Formula	Symmetry	Theory	Position of the reflectivity dip [nm]
Cu4PdRh3Sr2	P-4m2, No. 115	ML-DFT-r2SCAN	500
BiLa3Mg	Pm-3m, No. 221	ML-DFT-r2SCAN	473
Cs3Si5	P63/mmc, No. 194	ML-DFT-r2SCAN	674
Au10Ca3Cu2Pd3Y2	Cmcm, No. 63	ML-DFT-r2SCAN	496
Cu13Se7Te5	P2/m, No. 10	ML-DFT-r2SCAN	497
BiCaP2YZr	Cmcm, No. 63	ML-DFT-r2SCAN	545
Y6ScZnIn2Rh	P2/m	ML-DFT-r2SCAN	461
Cu4Pd4Sn3Zn	Imm2, No. 44	ML-DFT-r2SCAN	459